Calculated results with some random noise added

approximate HSE06 gives Mg_Ti–V_Ti pair in the -6 charge state in TiO2 (rutile) (remark: 1 of the search's elastic bands or relaxations gave no result, which could hide a lower path; The guest and the vacancy have formal charges of one sign, so they may repel, and be kept together only by the definition) a hopping barrier for long-range diffusion (in all three dimensions) of 1.38 eV.
approximate r2SCAN predicts that interstitial F [-1] in bixbyite Y2O3 has a migration barrier (in all three dimensions) of 1.81 eV.
approximate r2SCAN gives As migration by the interstitial mechanism in AlN (P63mc) (wurtzite, charge -1) an energy barrier for diffusion (excluding formation) (in all three dimensions) of 1.61 eV.
approximate r2SCAN predicts that the Fe interstitial [0] in BN (P63/mmc) (hexagonal, unpaired electrons: 2) has a migration barrier (within the (0 0 1) plane) of 0.96 eV.
approximate r2SCAN predicts that diffusing Ta interstitials, q = +2 in Si3N4 (P63/m) (β-phase, unpaired electrons: 3) has a hopping barrier for long-range diffusion (along [0 0 1]) of 1.66 eV.
approximate HSE06 gives Ni(i) carrying total charge 0 in Si (Fd-3m) (diamond-cubic) a migration enthalpy (in all three dimensions) of 0.31 eV.
approximate r2SCAN predicts that In substituting Ta and migrating via a Ta vacancy in TaC (rock-salt) has a migration barrier (in all three dimensions) of 4.75 eV.
approximate r2SCAN predicts that the +1 state of the interstitial H atom in ZnO (P63mc) (wurtzite) has an energy barrier for diffusion (excluding formation) (in all three dimensions) of 0.17 eV.
approximate r2SCAN predicts that Cl migration by the interstitial mechanism in GaSb (F-43m) (zinc-blende, charge -1) has a rate-limiting migration barrier (in all three dimensions) of 1.36 eV.
approximate r2SCAN predicts that In_int carrying total charge +3 in HfZrO4 (ordered ferroelectric) (remark: r2SCAN's barrier changed by +0.40 eV from the smaller supercell to the larger, so it may not be converged in the cell's size) has a migration barrier (along [1 0 0]) of 1.6 eV.
approximate r2SCAN gives interstitial Pt atoms in the 0 charge state in YF3 (Pnma) (orthorhombic) a migration barrier (along [0 1 0]) of 0.85 eV.
approximate r2SCAN predicts that F migration by the interstitial mechanism in CdTe (F-43m) (zinc-blende, charge -1) has a kinetic barrier to long-range diffusion (in all three dimensions) of 0.97 eV.
approximate HSE06 predicts that the +3 state of Au on interstitial sites in HfO2 (Pca21) (polar orthorhombic) has a kinetic barrier to long-range diffusion (along [0 0 1]) of 2.19 eV.
approximate r2SCAN predicts that interstitial In with charge +3 in ZrSiO4 (I41/amd) (zircon-type) has a rate-limiting migration barrier (along [0 0 1]) of 0.52 eV.
approximate r2SCAN gives substitutional N on the O sublattice diffusing with a O vacancy [+1] in SnO2 (P42/mnm) (rutile) a rate-limiting migration barrier (along [0 0 1]) of 1.69 eV.
approximate HSE06 predicts that the Ta_Ge-V_Ge pair in charge state -3 in rutile GeO2 has a migration enthalpy (along [0 0 1]) of 4.24 eV.